Learned estimates of DFT results for materials that may not exist (not first-principles results)

When glassy Ti-Te-Zr-O (cation ratio Ti:Te:Zr = 56:26:18) is calculated with ML-r²SCAN (remark: a learned potential made the glass), the static dielectric constant is 25.0.
We ran ML-r²SCAN on glassy aluminum tantalum lanthanum silicon oxide (Al₀.₄₈Ta₀.₂₁La₀.₁₉Si₀.₁₂O₁.₇₇) (remark: a learned potential made the glass) and found that its static dielectric constant is 12.8.
When glassy tellurium tungsten lead oxide (Te₀.₄₈W₀.₃₁Pb₀.₂₁O₂.₁) is calculated with ML-r²SCAN (remark: a learned potential made the glass), the static dielectric constant is 21.3.
We ran ML-r²SCAN on glassy IGTO (Sn:Ga:In = 49:34:17) (remark: a learned potential made the glass) and found that its static dielectric constant is 14.0.
We ran ML-r²SCAN on amorphous Hf75Al20Mg5 oxide (remark: a learned potential made the glass) and found that its static dielectric constant is 17.0.
We ran ML-r²SCAN on amorphous Ni61Al39 oxide (remark: a learned potential made the glass) and found that its static dielectric constant is 10.7.
When glassy Ge-S-Se (30 at.% S and 26 at.% Se, balance Ge) is calculated with ML-r²SCAN (remark: a learned potential made the glass), the static dielectric constant is 15.0.
We ran ML-r²SCAN on glassy P-In-Ca-As (21 at.% In, 15 at.% Ca and 9 at.% As, balance P) (remark: a learned potential made the glass) and found that its static dielectric constant is 15.9.
When amorphous Si27Ta10Sb6Te57 is calculated with ML-r²SCAN (remark: a learned potential made the glass), the static dielectric constant is 14.5.
We ran ML-r²SCAN on glassy SiLaBScON (21.9 at.% Si, 11.6 at.% La, 5.4 at.% B, 2.5 at.% Sc, 30.5 at.% O and 28.2 at.% N) (remark: a learned potential made the glass) and found that its static dielectric constant is 13.3.
When amorphous Ga48In34Sn18 oxide is calculated with ML-r²SCAN (remark: a learned potential made the glass), the static dielectric constant is 13.9.
We ran ML-r²SCAN on glassy Sb-As (39 at.% As, balance Sb) (remark: a learned potential made the glass) and found that its static dielectric constant is 34.9.